Estimates, from a fitted model

For each compound: ML-estimated bulk modulus K [GPa]; ML-estimated Young modulus [GPa]; ML-estimated average volume per atom [Å³/atom]; ML-estimated modulus of rigidity [GPa]; ML-estimated formation enthalpy [eV atom⁻¹]
titanium orthosilicate (TiSiO4) = 173 240 10.76 89 -3.20
Al2 Bi2 O7 Sr1 = 70 90 15.64 32.3 -2.50
O1 Pb3 Tl1 = 38.2 38 26.0 14.4 -0.40
Rb0.03K1.97CeAs2O8 = 46.3 63 16.26 24.1 -2.29
Sc0.2Mn0.5F3.8 (Pm-3m, No. 221) = 14.3 24 13.73 9.8 -2.19
Be1 Se2 (P2_1/c, No. 14) = 69 90 18.41 34.9 -0.56
SrZn(SiO3)2 = 99 140 11.88 58 -3.02
TaHf0.9AlNb0.1C (P6_3/mmc, No. 194) = 186 290 14.93 118 -0.68